W7Se3S11 [R3m], O on S's site, in the growth that favours it most by ML-r2SCAN+rVV10 with HSE06 band edges (remark: further charges may be stable) => defect formation enthalpy with the Fermi energy at midgap 0.59 eV
manganese gallium lithium oxide (Mn2GaLiO4) [#164], Mg-for-Li substitution, at the chemical potential limit most favorable to the defect by ML-r2SCAN with HSE06 band edges (remark: further charges may be stable) => defect formation enthalpy with the Fermi energy at midgap 0.21 eV
SbSe2 [#15], Sb-site vacancy, at the chemical potential limit most favorable to the defect by ML-r2SCAN+rVV10 with HSE06 band edges (remark: further charges may be stable) => defect formation enthalpy with the Fermi energy at midgap 0.82 eV
indium arsenide [#216], P in an interstitial position by an ML model of the study of a defect (r2SCAN+rVV10, against HSE06's band edges) (remark: further charges may be stable) => ΔE_f of the defect at midgap under optimal growth conditions for its formation 2.69 eV